Estimates, from a fitted model

# ML-estimated bulk modulus B [GPa]; ML-estimated formation enthalpy [eV/atom]; ML-estimated point of fusion [kelvins]; ML-estimated highest Γ-point phonon frequency [cm⁻¹]; ML-estimated Debye temperature θ_D [kelvin]
Cl₆Li₂Se: 18 -1.12 598 376 219
EuBe₄CuSe₄S₂: 74 -1.13 1520 587 325
DyCoC6N6Se4: 17 0.04 663 2316 191
ScMnZrTi: 90 -0.13 1359 269 285
TlFeC3LiO4: 31 -1.08 891 1705 264
CoNb₂S₄O₈I₁₂: 13 -0.90 585 968 136
Ba₀.₇Sr₁.₃Sn (#62): 26 -0.69 1473 137 182
Er₂Ni₂Ir₄Se₃S₈: 110 -0.88 1511 374 260
SiZn: 78 0.01 777 355 408
BaAl₂S₄ (barium thioaluminate): 38 -1.81 1621 525 291
K(FePb3)4: 44 0.07 745 169 137
Zr₂Ta₆Si₃: 190 -0.57 2706 414 364
SiCuRu: 190 -0.34 1499 412 404
Na2MgSe2O12H8: 34 -1.35 664 2528 392
Na₂O₄GeBa: 67 -2.37 1620 760 364
HoAlSi: 90 -0.64 1755 384 404
Sr₄Nb₂O₉: 100 -3.19 2170 798 410
Ni₄La₆Te₁₃: 50 -1.20 1422 191 195
ZrSCl: 33 -1.97 1263 382 251
YbEuSi4As7 (P63mc): 57 -0.57 1316 460 262
KAlGeO₄ (#33): 49 -2.61 1476 944 405
Cs₆Tm₂Pt₉S₁₅: 29 -1.02 1328 393 151
Yb₀.₈₅Ga₀.₁₅Se: 58 -1.95 1774 191 223
HfTaNiMo: 190 -0.28 1967 242 271
Ni₁.₄₄Te₁₁.₅₆: 31 -0.05 706 195 163
BeFe₂O₄ (beryllium ferrite): 190 -2.08 1678 834 658
Fe0.998Ni0.002CO3: 120 -1.55 1220 1445 516
Fe₁.₇₉Mg₀.₂₁SiS₄: 70 -0.73 1385 554 358
NiF (nickel monofluoride): 100 -1.41 1190 395 387
MgCo₆Ga₆: 160 -0.30 1283 345 425
ErAgO₂: 120 -2.52 2043 596 271
Cu₃Pt₀.₂Sc₀.₈: 130 -0.29 1316 281 341